A fitted model's guesses for known or invented materials (not calculations).

an ML model of a learned potential run on a-Ga7Sb34Te48Se11 (at.%) finished: density (d) = 5.76 g/cm³
ML-r2SCAN run on LiGaSnO4 [Imma] finished: isotopically pure average lattice thermal conductivity at 300 K (r2SCAN, BTE) = 13.8 W/(m K)
ML-r2SCAN run on Gd12Al12O35 [Pm] finished: shear modulus μ = 119 GPa
ML-r2SCAN run on amorphous SiO2/HfO2 interface modified by a layer of yttrium oxide (remark: a learned potential made the glass; this method failed a lab check; the HfO2 is largely crystalline) finished: Vth change = -0.389 V
ML-r2SCAN+U run on Zn2MgO4 [P4122], at 300 K finished: monoisotopic lattice thermal conductivity = 12.5 W/(m K)
ML-r2SCAN+rVV10 run on HoGaBr6 [Im-3] finished: hole mass = 2.99 m₀
ML-r2SCAN run on (Al,Ho)Ox-inserted amorphous SiO2/HfO2 (inserted cations: 50% Al, 50% Ho) (remark: a learned potential made the glass; this method failed a lab check; the HfO2 is largely crystalline) finished: Vth change = -0.152 V
ML-r2SCAN with HSE06's shift run on a-(HfO2)0.547(ZrO2)0.316(Al2O3)0.053(TiO2)0.084 (remark: a learned potential made the glass; this method failed a lab check) finished: predicted Tauc optical gap = 4.52 eV
ML-r2SCAN run on amorphous Cu76Zr13Ir11 oxide (remark: a learned potential made the glass) finished: ε(0) = 15.8
ML-r2SCAN run on BaCa2LaGa8Ir8 [Pmc21], neutral Ga vacancy (VGa), Ga-rich finished: formation energy E_f = 2.36 eV
ML-r2SCAN run on Sr3In4Ge4 [Immm] finished: formation energy per atom = -0.43 eV atom⁻¹
ML-r2SCAN+rVV10 with HSE06 band edges run on wolframite-structured ZnWO4(010)–Pt(111) interface finished: n-type Schottky barrier height = 1.29 eV
ML-r2SCAN+rVV10 with HSE06 band edges run on Fm-3m PbSe(100) on R-3c Al2O3(01-12) finished: valence band offset of the film with respect to the substrate = 3.44 eV
ML-r2SCAN+rVV10 run on a-(In2O3)0.25(ZnO)0.475(ZrO2)0.275 (remark: a learned potential made the glass) finished: formation energy = -2.19 eV atom⁻¹
ML-r2SCAN+rVV10 run on TlBr(110)/Bi2S3(100) interface (remark: this method failed a lab check) finished: ideal work of separation (W_sep) = 0.34 J/m2
ML-r2SCAN+rVV10 with HSE06 band edges run on Pd5B2(100) on Cu2ZnSiTe4(001) (remark: this method failed a lab check) finished: n-type Schottky barrier height = 0.47 eV
ML-r2SCAN run on Pb3Zn3WO6(PO4)2 [P321] finished: low-frequency dielectric constant = 23.5
ML-r2SCAN run on LiMg4Zn2InTe8 [I-4m2], (116) surface finished: ionization potential = 5.69 eV
ML-r2SCAN run on Ba2(SO4)(OH)2 [C2/c] finished: hole mass = 6.1 m₀
ML-HSE06 on a learned potential's paths run on BaZn7Se8 [F-43m], Se hopping between interstitial positions, path: the easiest finished: migration energy barrier = 0.37 eV
ML-r2SCAN+rVV10 run on TlScCl4 (010) surface [I212121], from the bulk band edges finished: ionization potential = 7.45 eV
ML-r2SCAN+rVV10 run on Rb2Sr2La4PbBr20 [C2/c] (remark: without LO-TO splitting) finished: top zone-centre optical mode = 175 1/cm
ML-r2SCAN+rVV10 run on Zn4Se3S (11-20) surface [R3m] finished: surface energy = 0.54 J/m2
ML-r2SCAN with HSE06's shift run on a-Al0.58Zr0.42O0.909N0.534 (remark: a learned potential made the glass; this method failed a lab check) finished: predicted Tauc optical gap = 3.72 eV